Calculated results with some random noise added

wurtzite aluminium nitride (P6₃mc, #186), Ca hopping between interstitial positions, doubly positive by approximate HSE06 → migration barrier within the (0 0 1) plane 0.77 eV
hafnium zirconate (HfZrO₄) (Pc, #7), Sc–Ta defect pair (Sc_Hf–Ta_Hf), ordered arrangement of the alloy atoms by approximate HSE06 → ε(0/1-) − E_v 4.83 eV
α-quartz SiO2 (P3221), C on O's site next to P on Si's site by approximate HSE06 (remark: C_O–P_Si(-1) is lower with its parts further apart; C_O–P_Si(-3) has rearranged away from the named sites; the host may rearrange around C_O–P_Si(-3); C_O–P_Si(-3) may not be converged; at or just beyond a band edge in HSE06) → ε(1-/3-) − E_v 8.19 eV
α-aluminium oxide, Cl–vacancy defect pair (Cl_O–Vac_O) by approximate HSE06 → pairing energy for neutral defects (energy cost of separating the pair) 2.07 eV
wurtzite GaN (P63mc), Fe on Ga's site next to interstitial Be by approximate HSE06 → pairing energy for (Fe_Ga–Beᵢ)⁰ from Fe_Ga¹⁻ + Beᵢ²⁺ + e⁻ (energy cost of separating the pair) 1.62 eV
rutile stannic oxide (P4₂/mnm, #136), F–N defect pair (F_O–N_O) by approximate HSE06 → pairing energy for (F_O–N_O)⁰ from F_O¹⁺ + N_O¹⁻ (energy cost of separating the pair) 0.8 eV
diamond-cubic Ge (Fd-3m), Ga on Ge's site next to a vacancy of Ge by approximate HSE06 → ε(2-/3-) − E_v 0.12 eV
bulk 2H-molybdenum(IV) sulfide (P6₃/mmc, #194), Si hopping between interstitial positions, doubly positive by approximate r²SCAN → migration barrier within the (0 0 1) plane 1.51 eV
CaF2 (Fm-3m), Y on Ca's site next to interstitial H by approximate HSE06 (remark: Y_Ca–H_i(+2) is lower with its parts further apart) → ε(2+/0) − E_v 4.93 eV
wurtzite beryllia (P6₃mc, #186), Mg hopping between interstitial positions, doubly positive by approximate HSE06 (remark: In r2SCAN a form with the displaced host atom further from the guest, or the host further rearranged, lies up to 0.2 eV below the lowest compact form) → migration barrier within the (0 0 1) plane 1.64 eV
diamond cubic elemental silicon (Fd3̄m, #227), Au–Bi defect pair (Au_Si–Bi_Si) by approximate HSE06 → pairing energy for p-type limit, E_F = E_v (energy cost of separating the pair) -0.05 eV
4H-SiC (P63mc), B on C's site next to Ge on Si's site by approximate HSE06 → pairing energy for (B_C–Ge_Si)⁰ from B_C⁰ + Ge_Si⁰ (energy cost of separating the pair) 0.69 eV
monoclinic zirconium oxide, La–Ti defect pair (La_Zr–Ti_Zr) by approximate HSE06 (remark: the host may rearrange around La_Zr–Ti_Zr(+1)) → ε(1+/0) − E_v 0.16 eV
rutile germanium oxide (P4₂/mnm, #136), As–vacancy defect pair (As_Ge–Vac_Ge) by approximate HSE06 (remark: As_Ge–v_Ge can rearrange into a lower defect; v_Ge can rearrange into a lower defect) → pairing energy for (As_Ge–Vac_Ge)²⁻ from As_Ge¹⁺ + Vac_Ge³⁻ (energy cost of separating the pair) 1.69 eV
ZB gallium(III) arsenide, As–Sn defect pair (As_Ga–Sn_Ga) by approximate HSE06 → pairing energy for n-type limit, E_F = E_c (energy cost of separating the pair) 0.23 eV
cubic yttrium(III) oxide (Ia3̄, #206), Si–Zr defect pair (Si_Y–Zr_Y) by approximate HSE06 → pairing energy for neutral defects (energy cost of separating the pair) 1.12 eV